ML estimates for possibly hypothetical materials (not simulated directly):

When amorphous Si59La28Ti13 oxide is calculated with ML-HSE06 (remark: a learned potential made the glass), the estimated bandgap energy with band tails included is 4.90 eV.

We ran ML-r2SCAN on melt-quenched amorphous Si0.84Sr0.16O1.84 (remark: a learned potential made the glass) and found that its estimated bandgap energy with band tails included is 4.38 eV.